formula & space group & functional & result \\
\hline
Ca3Al4H12O3 & Cmc21 & ML-DFT-r2SCAN & bulk modulus B_0 47.1 GPa \\
HfSc10Tl8Cs2Si9O40 & P1 & ML-DFT-HSE06 & static k value 15.4 \\